Surrogate-model predictions

When an extra Cl atom between lattice sites as a nearest neighbour of Cu occupying one La site in rhombohedral LaAlO3 is calculated with ML-estimated HSE06 (remark: shallow levels aren't counted), the +3/+2 level below the conduction band minimum is 5.26 eV.